Estimates from a network trained on simulations for known or invented materials (not calculations).

| compound | symmetry | system | method | remark | result |
|---|---|---|---|---|---|
| NaGaOS | Pmc21 | (001) surface | ML-r2SCAN | - | ionization energy 5.30 eV |
| SiSe5 | P-1, no. 2 | - | ML-r2SCAN | - | shear modulus 5.9 GPa |
| Ag2SnGeS4 | I-4 | - | ML-r2SCAN | - | static dielectric constant 15.9 |
| Pmmn Cu3Al(100) on Pmmn Ag3Sn(100) | - | - | ML-r²SCAN+rVV10 | this method failed a lab check | work of separation 2.24 J/m² |
| MgCdSn2As4 | #82 | bromine atom occupying an arsenic lattice site | ML-HSE06 | further charges may be stable | transition level above valence band (0/-1) 1.17 eV |
| Pm-3m SrMg(110) on Fm-3m MgS(100) | - | - | ML-r²SCAN+rVV10 | this method failed a lab check | work of separation 0.62 J/m² |
| NdYSc2O6 | Ibca | - | ML-r2SCAN | - | hole mass 3.6 m_e |
| Cd2ZnSe2S | Cmc21, no. 36 | Cu_Zn defect | ML-r²SCAN+rVV10 with HSE06 band edges | further charges may be stable | transition level above valence band (0/-1) 1.09 eV |